Estimates from a network trained on simulations for materials that may not exist

ZnSe/Al0.25Ga0.75As0.375P0.625 on GaP(001) by ML-HSE06+SOC (remark: this method failed a lab check) -> hole barrier from the first layer into the second -0.42 eV
PbZrxTi1−xO3 (x = 0.5)/KTaO3 heterojunction, strained to PbTiO3 (001) by an ML model of a dielectric-dependent hybrid+SOC (remark: this method failed a lab check) -> electron barrier from the first layer into the second -0.45 eV
amorphous Si0.39Ta0.37Y0.2Ti0.04O2.08 by an ML model of a learned potential -> density 4.84 g/cm³
rhombohedral CaBa3Sb3 in R-3 by ML-HSE06 hybrid DFT -> estimated band gap 0.00 eV
Si1−xGex (x = 0.90625)/ZnSe heterojunction, strained to Al0.75Ga0.25As (110) by ML-HSE06+SOC (remark: this method failed a lab check) -> electron barrier from the first layer into the second 0.05 eV
hexagonal Y2ScGa6 in P6/mmm by ML-r2SCAN meta-GGA -> plasma frequency 4.51 eV
monoclinic HgGeF6 in C2/c by ML-HSE06 hybrid DFT -> estimated band gap 4.61 eV
R-3c InBO3(10-14) on Ia-3 Lu2O3(100), fit 2 by ML-r²SCAN+rVV10 with HSE06 band edges -> valence offset (film less substrate) -1.03 eV